Estimates, from a fitted model

For each compound: ML-estimated bandgap [eV]; ML-estimated Debye temperature [kelvin]
Bi2Te2.98Hg0.02 | 0.19 160
Ba3Pb0.97Eu0.03O | 0.35 189
GaN0.98O0.02 | 3.30 626
CsSn0.9Ge0.1Br3 | 1.81 137
CsSmSiSe4 | 2.66 166
KNa8(B7O12)3 | 4.77 484
Mg2Tl4CoBr6Cl4 | 2.94 146
BaTi0.9Ge0.1O3 [No. 38] | 3.43 405